Within ML-r2SCAN+rVV10, the interface between Ir(111) and YOF(0001) (remark: this method failed a lab check) is found to have a work of separation (WoS) of 0.53 J/m2. Within ML-DFT-r2SCAN, a neutral Si vacancy in HfAuSi (Pnma, #62) (Si-rich chemical potentials) is found to have an E<sub>form</sub> of 1.41 eV. Within ML-DFT-r2SCAN, Ag<sub>3</sub>SiF<sub>7</sub> (P4/mbm, #127) is found to have a high-frequency dielectric constant ε<sub>∞</sub> of 2.75. The (1 0 0) surface plane of Ta<sub>2</sub>TeS<sub>3</sub> (P2<sub>1</sub>/m, #11) was studied in ML-DFT-r2SCAN, where its electron work function equals 5.28 eV. the Zn<sub>0.375</sub>Cd<sub>0.625</sub>S<sub>0.6875</sub>Te<sub>0.3125</sub>/CdMgS (87.5% Cd) interface, strained to CdS<sub>0.5625</sub>Se<sub>0.4375</sub> (110) was studied in ML-HSE06 + SOC (remark: this method failed a lab check), where its band offset VBM(Zn<sub>0.375</sub>Cd<sub>0.625</sub>S<sub>0.6875</sub>Te<sub>0.3125</sub>) − VBM(Cd<sub>0.875</sub>Mg<sub>0.125</sub>S) equals 0.87 eV. Within ML-r2SCAN with HSE06 band edges, the interface between Nb<sub>2</sub>Se and Si(110), with N segregation (remark: this method failed a lab check) is found to have an n-type Schottky barrier of 0.43 eV. The (3 3 1) surface plane of MnTaRu<sub>2</sub> (Fm-3m, #225) was studied in ML-DFT-PBEsol, where its electron work function equals 4.45 eV. Within an ML model of a learned potential, a-Ge<sub>41</sub>Te<sub>30</sub>S<sub>29</sub> is found to have a density ρ of 4.35 g cm⁻³.